1. a-Si0.77Ta0.23O2.12: ML-r2SCAN+rVV10 (remark: a learned potential made the glass) modulus of elasticity 67 GPa
2. a-Te0.83B0.17O1.92: ML-r2SCAN+rVV10 (remark: a learned potential made the glass) modulus of elasticity 46 GPa
3. a-ZnInSnOx (Zn:In:Sn = 77:13:10): ML-r2SCAN+rVV10 (remark: a learned potential made the glass) modulus of elasticity 100 GPa
4. Ni0.63Si0.27Ir0.1 metallic glass: ML-r²SCAN (remark: a learned potential made the glass; the modulus is about 15% above a fully relaxed glass's) modulus of elasticity 135 GPa
5. amorphous Si35B27Hf22Zr16 oxynitride with 68% N: ML-r2SCAN+rVV10 (remark: a learned potential made the glass) modulus of elasticity 149 GPa
6. amorphous As21Ge24Se55: ML-r2SCAN+rVV10 (remark: a learned potential made the glass) modulus of elasticity 19 GPa
7. amorphous Zr44Mg33Ca19Si4 oxide: ML-r2SCAN+rVV10 (remark: a learned potential made the glass) modulus of elasticity 117 GPa
8. a-In0.79Mg0.15W0.06O1.51: ML-r2SCAN+rVV10 (remark: a learned potential made the glass) modulus of elasticity 106 GPa
9. amorphous Zn73Ag15Te8In4 oxide: ML-r2SCAN+rVV10 (remark: a learned potential made the glass) modulus of elasticity 79 GPa
10. amorphous Zr65Ta27Ni8 oxide: ML-r2SCAN+rVV10 (remark: a learned potential made the glass) modulus of elasticity 125 GPa
11. a-Si0.5Zr0.29Ge0.21O2: ML-r2SCAN+rVV10 (remark: a learned potential made the glass) modulus of elasticity 69 GPa
12. amorphous W53Ni47: ML-r²SCAN (remark: a learned potential made the glass; the modulus is about 15% above a fully relaxed glass's) modulus of elasticity 194 GPa